{"compound": "rhombohedral Mg2Be2Si2SnO10", "space_group": "R-3, #148", "method": "ML-r²SCAN", "bulk modulus [GPa]": 158}
{"compound": "orthorhombic LiFe4CuO8", "space_group": "Cmmm, #65", "method": "ML-r²SCAN", "electronic permittivity": 7.81}
{"compound": "ScB2 (10−11) (aluminium diboride type)–V (110) interface", "method": "ML-r2SCAN+rVV10", "remark": "this method failed a lab check", "work of separation [J/m²]": 4.20}
{"compound": "Mn3Tl on amorphous HfO2", "method": "ML-r²SCAN", "remark": "a learned potential made the glass", "unrelaxed work of separation [J/m²]": 0.63}
{"compound": "monoclinic LaNI", "space_group": "C2/m, #12", "system": "at 300 K", "method": "ML-r²SCAN", "isotopically pure lattice thermal conductivity [W/(m K)]": 2.91}
{"compound": "F solute in Al at 400 K", "method": "ML-r²SCAN", "free energy of segregation to grain boundaries [eV]": -0.79}
{"compound": "Tc3C2", "space_group": "P-6m2", "method": "ML-r²SCAN", "estimated band gap [eV]": 0.00}
{"compound": "tetragonal Mn5Nb9CrRh9", "space_group": "P4/mmm, #123", "method": "ML-r²SCAN", "estimated band gap [eV]": 0.00}
{"compound": "Hf0.6Sc0.4O1.8 in contact with GaN", "method": "ML-r2SCAN with hybrid band edges", "remark": "a learned potential made the glass; this method failed a lab check", "electron barrier [eV]": 1.82}
{"compound": "AgCd2InSe4", "space_group": "I-42m", "system": "neutral Se vacancy, Se-rich", "method": "ML-r²SCAN", "formation energy [eV]": 2.47}
{"compound": "orthorhombic IrRh5(131) slab", "space_group": "Cmmm, #65", "method": "ML-RPBE", "adsorption energy of Cl by RPBE [eV]": -0.80}
{"compound": "LaScxY1−xO3 (x = 0.75)/AgNbO3 (substrate: Sr0.5Pb0.5Hf0.75Sn0.25O3(001))", "method": "an ML model of a dielectric-dependent hybrid + spin-orbit coupling", "remark": "this method failed a lab check", "hole barrier from the first layer into the second [eV]": -0.85}
{"compound": "cubic CaCu5V2O12", "space_group": "Pn-3, #201", "method": "ML-r²SCAN", "shear modulus [GPa]": 83}
{"compound": "orthorhombic Al3TaW3N8(130) slab", "space_group": "Cmcm, #63", "method": "ML-r²SCAN", "ionization potential [eV]": 3.84}
{"compound": "triclinic C16H12N2NiO5", "space_group": "P-1, #2", "method": "ML-HSE", "estimated band gap [eV]": 3.37}
{"compound": "orthorhombic Ti2IrO6(010) slab", "space_group": "Cmmm, #65", "method": "ML-RPBE", "adsorption energy of H by RPBE [eV]": -0.49}